Crystal & Functional & Remark & Work of separation [J/m2] \\
\hline
Immm K2PtS2(011) on R-3m KPrTe2(0001) & ML-r2SCAN+rVV10 & this method failed a lab check & 0.56 \\
AlGa$_3$N$_4$(010) (Cm) [wurtzite (11-20)] with a SrTl(100) (Pm$\bar{3}$m) overlayer & ML-r2SCAN+rVV10 & this method failed a lab check & 1.47 \\
I4/mmm Bi2O2Se(103) on Ia-3 La2O3(110) & ML-r2SCAN+rVV10 & this method failed a lab check & 1.08 \\
P6/mmm TaB2(0001) on P-3m1 CaMg2As2(0001), fit 3 & ML-r2SCAN+rVV10 & this method failed a lab check & 1.69 \\
CdZnTe$_2$(100) (P$\bar{4}$m2) [zincblende (110)] with a W$_2$C(010) (Pbcn) overlayer & ML-r2SCAN+rVV10 & this method failed a lab check & 1.95 \\
BaTiO$_3$(010) (Amm2) with a ScAl$_3$(110) (Pm$\bar{3}$m) overlayer & ML-r2SCAN+rVV10 & this method failed a lab check & 1.83 \\
I4/mmm In(001) on P-3m1 BaMg2P2(10-11) & ML-r2SCAN+rVV10 & this method failed a lab check & 0.70 \\
Amm2 BaTiO3(100) on P-3c1 Mg4Nb2O9(0001) & ML-r2SCAN+rVV10 & this method failed a lab check & 1.85 \\